Estimates for ideal, clean interfaces

Fm-3m Yb(111) on Fm-3m TiC(100) by surrogate r²SCAN+rVV10 → interfacial work of separation 2.1 J/m2
film of Hf3AlN (001) on Ta5Si3 (211) by surrogate r²SCAN+rVV10 → interfacial work of separation 3.5 J/m2
I41/amd TiO2(101) on P-31m PbSb2O6(10-11) by surrogate r²SCAN+rVV10 → interfacial work of separation 1.1 J/m2
Cmcm Sr3Sn2O7(100) on Cmc21 SrBi2Ta2O9(100) by surrogate r²SCAN+rVV10 → interfacial work of separation 1.4 J/m2
I4/mmm ZrH2(101) on Im-3m Cr(111) by surrogate r²SCAN+rVV10 → interfacial work of separation 2.6 J/m2
Pb(111) on La2O3(0001) (A-type sesquioxide structure) by surrogate r²SCAN+rVV10 (remark: this method failed a lab check: a work of adhesion's change between two substrates) → interfacial work of separation 0.4 J/m2
film of Ta (100) on Ti (0001) by surrogate r²SCAN+rVV10 → interfacial work of separation 4.3 J/m2
Al (001) on a Sr-ended SrHfO3 (010) substrate by surrogate r²SCAN+rVV10 (remark: this method failed a lab check: a work of adhesion's change between two substrates) → interfacial work of separation 1 J/m2
P63/mmc Ru(0001) on I-42d CuBSe2(101) by surrogate r²SCAN+rVV10 (remark: this method failed a lab check: work of separation) → interfacial work of separation 2.3 J/m2
film of Au (100) on A15 W (111) by surrogate r²SCAN+rVV10 → interfacial work of separation 4.3 J/m2
film of Rh (100) on HfSi (110) by surrogate r²SCAN+rVV10 → interfacial work of separation 5.1 J/m2
film of Nb5Te4 (110) on VB2 (10-12) by surrogate r²SCAN+rVV10 → interfacial work of separation 1.9 J/m2
film of V3Sb (111) on PtTe2 (0001) by surrogate r²SCAN+rVV10 → interfacial work of separation 2.4 J/m2
film of cubic ZrO2 (110) on NaAlF4 (010) by surrogate r²SCAN+rVV10 → interfacial work of separation 1.3 J/m2
film of TiN (100) on Li (111) by surrogate r²SCAN+rVV10 → interfacial work of separation 1.4 J/m2
film of YPt3 (100) on BP (100) by surrogate r²SCAN+rVV10 (remark: this method failed a lab check: work of separation) → interfacial work of separation 4.2 J/m2